Machine-learning estimates, not calculations

According to estimated HSE06, the Mg_Ga-Y_Ga pair in alpha-GaN (remark: shallow levels aren't counted) has a transition level above valence band (0/-1) of 0.21 eV.
According to ML-HSE06, As on the Si sublattice paired with Li occupying one Si site at nearest-neighbour distance in α-quartz SiO2 has a charge-conserving binding energy for As_Si(+1) + Li_Si(-2) → As_Si–Li_Si(-1) of 2.68 eV.
According to ML-predicted HSE06, the Ag_Si-Ga_Si pair in diamond cubic Si (Fd-3m) has a binding energy, neutral complex from neutral partners of 1.33 eV.
According to surrogate HSE06, N migration by the vacancy mechanism in GaP (F-43m) (zinc-blende, on P's site, paired with a vacancy of P, charge +1) has a migration energy of 2.83 eV.
At the ML-HSE06 level, a complex of the Ag_Hf substitutional defect and a single W atom replacing Hf at nearest-neighbour separation in monoclinic HfO2 (P21/c) (remark: shallow levels aren't counted) shows a thermodynamic -3/-4 level above the valence band of 5.56 eV.
According to ML-estimated HSE06, the Fe_Al-Nb_Al complex in alpha-Al2O3 (remark: shallow levels aren't counted) has a 0/-1 thermodynamic level (from VBM) of 5.58 eV.
At the ML-predicted r2SCAN level, Sc_C + V_C complex with charge -1 in C (diamond-cubic) shows a migration barrier of 8.82 eV.
According to ML-HSE06, beryllium substituting for silicon next to magnesium on the silicon site in 3C-SiC has an equilibrium binding energy at the valence band's top of 0.48 eV.
At the ML-predicted r2SCAN level, interstitial Ru diffusion in AlN (P63mc) (wurtzite, charge +3) shows a hopping barrier for long-range diffusion of 2.45 eV.
According to ML-estimated HSE06, a fluorine interstitial paired with a F_i interstitial in monoclinic Ga2O3 (remark: shallow levels aren't counted) has a +1/0 level below the conduction band minimum of 3.61 eV.
At the ML-HSE06 level, a nearest-neighbor pair of a Ca_La substitution and C in place of one La atom in hexagonal La2O3 (P-3m1) shows a binding energy for all-neutral constituents of 4.55 eV.
At the ML-predicted HSE06 level, a missing yttrium atom beside phosphorus at an oxygen site in cubic Y2O3 (Ia-3) (remark: shallow levels aren't counted) shows a ε(+4/+2) referenced to the valence band edge of 2.3 eV.
At the ML-predicted r2SCAN level, the P_As-V_As pair with charge +3 in GaAs (F-43m) (zinc-blende) shows a hopping barrier for long-range diffusion of 2.03 eV.
According to estimated HSE06, substitutional Mg on the Ti sublattice beside Li substituting for Ti in rutile (TiO2) has a complex binding energy for total charge -5 of -0.43 eV.
According to estimated HSE06, a nearest-neighbor pair of substitutional La on the Zr sublattice and C in place of one Zr atom in baddeleyite (ZrO2) has a Fermi-level-dependent binding energy at the conduction band's bottom of 0.02 eV.
At the ML-estimated HSE06 level, interstitial C next to interstitial H in bixbyite In2O3 shows a E_B (neutral) of 0.94 eV.
At the ML-predicted HSE06 level, the S_O-Fe_i complex in wurtzite ZnO (P63mc) shows a neutral binding energy of 0.01 eV.
According to ML-predicted HSE06, C on the Cd sublattice immediately neighbouring H at an interstitial site in zinc-blende CdTe (F-43m) has a pair binding energy for a Fermi level at mid-gap of 1.21 eV.
According to surrogate HSE06, Si_int with charge -2 in In0.5Ga0.5As, with In and Ga in alternate (001) planes (the real alloy is mostly random) has a migration energy of 0.84 eV.
According to ML-estimated r2SCAN, Fe migration by the interstitial mechanism in SnO (P4/nmm) (tetragonal, charge +3) has a migration barrier of 0.76 eV.
According to surrogate HSE06, As on N's site next to Fe on B's site in bulk hexagonal BN has a binding energy of the neutral pair of 0.96 eV.